Estimated by a model fitted to DFT

surrogate HSE06 predicts that a Li_i interstitial beside N substituting for C in 4H-SiC has an energy gain upon N_C(+1) + Li_i(-1) → N_C–Li_i(0) of 1.18 eV.
ML-estimated HSE06 gives a complex of the Si_O substitutional defect and Be occupying one Hf site at nearest-neighbour separation in monoclinic HfO2 a defect-pair binding energy for Be_Hf(-2) + Si_O(0) → Be_Hf–Si_O(-2) of 1.87 eV.
estimated HSE06 gives the Si_Zn-Cu_i pair in zinc-blende ZnS [F-43m] an association energy for Si_Zn(0) + Cu_i(+1) → Si_Zn–Cu_i(+1) of 1.06 eV.
surrogate r2SCAN gives interstitial Ni atoms in charge state 0 in SiGe [F-43m] (ordered zinc-blende) an activation energy for migration of 0.57 eV.
estimated HSE06 gives a vacant Mo site beside Nb at a Mo site in bulk 2H-MoS2 an energy lowering upon pairing, Nb_Mo(-1) + v_Mo(-2) → Nb_Mo–v_Mo(-3) of -0.64 eV.
ML-HSE06 gives the C-on-Zr substitution with Ti occupying one Si site as its nearest neighbour in ZrSiO4 [I41/amd] a reaction energy gain for C_Zr(0) + Ti_Si(0) → C_Zr–Ti_Si(0) of 0.84 eV.
ML-predicted r2SCAN gives Ni_Ge–V_Ge pair carrying total charge +1 in Ge [Fd-3m] (diamond-cubic) a migration barrier of 0.84 eV.
estimated HSE06 predicts that a nearest-neighbor pair of W replacing an Y atom and Hf in place of one Y atom in bixbyite Y2O3 (remark: shallow levels aren't counted) has a location of ε(+1/0) above the valence band edge of 4.8 eV.
ML-HSE06 predicts that Mo on the Ga sublattice adjacent to Si substituting for Ga in β-Ga2O3 (remark: shallow levels aren't counted) has a transition level above valence band (+3/+2) of 1.78 eV.
ML-predicted HSE06 predicts that substitutional C on the O sublattice paired with a F atom occupying an O site in wurtzite ZnO has a binding energy (positive if they attract) (Fermi level at the valence band's top) of -1.47 eV.
ML-predicted r2SCAN predicts that S on Se moving with a neighbouring V_Se in the +2 charge state in zinc-blende ZnSe has a diffusion barrier of 1.47 eV.
ML-estimated HSE06 gives the P_Si-Cu_i pair in silicon (remark: shallow levels aren't counted) a transition level for +2/+1 relative to the VBM of 0.53 eV.
ML-estimated HSE06 gives a single Li interstitial and substitutional Al on the Si site side by side in α-quartz SiO2 a binding energy for all-neutral constituents of 7.39 eV.
estimated HSE06 gives the first-neighbour pair formed by an interstitial O atom and the Li_Al substitutional defect in α-Al2O3 (remark: shallow levels aren't counted) a 0/-1 charge-state transition energy above the VBM of 1.73 eV.
estimated r2SCAN predicts that vacancy-assisted Zn on Ti sites (with V_Ti) carrying total charge -6 in TiO2 [I41/amd] (anatase) has a migration barrier of 2.06 eV.
ML-predicted HSE06 gives a complex of a Hf_Al substitution and a Be atom at an interstitial site in w-AlN a binding energy of the pair in charge state +1 of 0.74 eV.
estimated HSE06 predicts that Ga on In's site next to Lu on In's site in bixbyite In2O3 has a binding energy with the Fermi level at mid-gap of 0.02 eV.
estimated HSE06 predicts that an extra, interstitial Li atom paired with interstitial Mn in alpha-GaN (remark: shallow levels aren't counted) has a thermodynamic +2/+1 level above the valence band of 1.9 eV.
surrogate HSE06 predicts that the first-neighbour pair formed by the Ga-on-Ce substitution and F occupying one O site in ceria (CeO2) [Fm-3m] has a complex binding energy for total charge -2 of 0.73 eV.
surrogate HSE06 predicts that a F_O substitution beside boron replacing an indium atom in InGaZnO4 [P2/m] (an ordered alloy) has a E_B (neutral) of 0.62 eV.
ML-predicted r2SCAN predicts that Cu_N with a neighbouring V_N in rock-salt ZrN has a migration barrier of 3.79 eV.
estimated HSE06 gives W at a site normally held by Zr next to Li on the Hf sublattice in Hf0.5Zr0.5O2 in hafnia's polar orthorhombic form, with Hf and Zr in alternate (001) planes (remark: shallow levels aren't counted) a ε(+3/+2) measured down from the conduction band edge of 5.28 eV.
surrogate HSE06 predicts that C on the O site paired with a Zn_Zr substitution in monoclinic ZrO2 (remark: shallow levels aren't counted) has a thermodynamic +6/+4 level above the valence band of 0.26 eV.
ML-predicted HSE06 predicts that a complex of a vacancy left by a missing W atom and substitutional P on the S site at nearest-neighbour separation in 2H-WS2 [P63/mmc] has a stabilization energy of the pair in P_S(-1) + v_W(0) → P_S–v_W(-1) of 1.12 eV.